Formula & Space group & System & Theory & Remark & Result \\
\hline
IrMg$_{5}$ & Pnma & - & ML-r2SCAN & - & bulk modulus K 57 GPa \\
MnRhPdGa & P21/m & Pd and Rh on each other's sites, charge: 0 & ML-r2SCAN & - & site-exchange energy for two neighboring atoms 0.08 eV \\
PdTe$_{2}$/ML GaS & - & - & ML-r2SCAN+rVV10 with HSE06 band edges & this method failed a lab check & n-type Schottky barrier height 1.12 eV \\
MnNaP & P2$_{1}$ & - & ML-HSE06 & - & clamped-ion dielectric permittivity ε(∞) 7.88 \\